# Neural-network predictions for possibly hypothetical materials (not simulated directly)

ML-HSE06 + spin-orbit coupling gives the Hg0.625Mg0.375S/In0.5Al0.5As heterojunction on a (001) InP substrate (remark: this method failed a lab check) a hole barrier from Hg0.625Mg0.375S into In0.5Al0.5As of -0.81 eV.

ML-HSE06 + spin-orbit coupling predicts that AlP0.9375Sb0.0625/Al0.375Ga0.625P on GaAs(110) (remark: this method failed a lab check) has a hole barrier from AlP0.9375Sb0.0625 into Al0.375Ga0.625P of -0.11 eV.

ML-HSE06 + spin-orbit coupling predicts that the In0.6875Ga0.3125As/AlAs0.3125P0.6875 heterojunction on a (001) In0.5Al0.5As substrate (remark: this method failed a lab check) has a hole barrier from In0.6875Ga0.3125As into AlAs0.3125P0.6875 of 0.58 eV.

ML-HSE06 + spin-orbit coupling gives the GaAs0.8125P0.1875/GaAs0.875P0.125 heterojunction on a (001) GaSb substrate (remark: this method failed a lab check) a hole barrier from GaAs0.8125P0.1875 into GaAs0.875P0.125 of -0.01 eV.

ML-HSE06 + spin-orbit coupling gives the In0.125Ga0.875Sb/Zn0.0625Cd0.9375Se heterojunction on a (110) GaSb substrate (remark: this method failed a lab check) a hole barrier from In0.125Ga0.875Sb into Zn0.0625Cd0.9375Se of 1.54 eV.

ML-HSE06 + spin-orbit coupling predicts that the Hg0.3125Cd0.3125Mg0.375Se/InAs0.75Sb0.25 heterojunction on a (001) InAs substrate (remark: this method failed a lab check) has a hole barrier from Hg0.3125Cd0.3125Mg0.375Se into InAs0.75Sb0.25 of -1.08 eV.

ML-HSE06 + spin-orbit coupling gives the AlSb/AlAs0.125Sb0.875 heterojunction on a (001) InAs0.6875P0.3125 substrate (remark: this method failed a lab check) a hole barrier from AlSb into AlAs0.125Sb0.875 of 0.10 eV.

ML-HSE06 + spin-orbit coupling gives In0.9375Ga0.0625As/In0.625Al0.375As on In0.5Al0.5As(001) (remark: this method failed a lab check) a hole barrier from In0.9375Ga0.0625As into In0.625Al0.375As of 0.30 eV.